Estimates, from a fitted model

# ML-estimated Debye temperature [K]; ML-estimated room-temperature thermal conductivity [W/(m K)]; ML-estimated average atomic volume [Å³]; ML-estimated shear modulus G [gigapascals]; ML-estimated formation energy [eV atom⁻¹]
La(GaPt)2 is 184, 17, 19.25, 26.6, -1.0
Tb2Au0.6Bi0.4O2 (space group I4/mmm) is 266, 2.6, 18.26, 44.1, -2.9
NdPtC3 is 350, 15, 14.11, 65, -0.30
Cd0.95Mn0.05 is 184, 41, 21.4, 19.8, 0.01
Si2VRh2 is 417, 8, 13.57, 88, -0.67
EuNiSn3 is 218, 17, 23.6, 31.5, -0.53
BaCdBi is 152, 1.2, 35.0, 19.8, -0.68
CuIr2Te3.83S0.17 is 159, 3.1, 22.9, 24.6, -0.27
ZnSn0.92Si0.08Sb2 is 241, 3.0, 30.6, 24.7, -0.10
Ga18Mo2Sc3 is 321, 18, 16.87, 50, -0.36
Nb2Co12As7 is 373, 2.1, 12.84, 75, -0.35
O4RhCa2 is 434, 3.7, 12.32, 49.8, -2.3
Eu0.55Sr0.45Rh3Si (space group Pnma) is 277, 10, 16.30, 62, -0.71
NaReO3 is 474, 29, 11.36, 87, -1.8
ZrRuSb is 277, 9, 19.63, 60, -0.72
CsOs2Sb2 is 177, 6.2, 27.1, 24.6, -0.08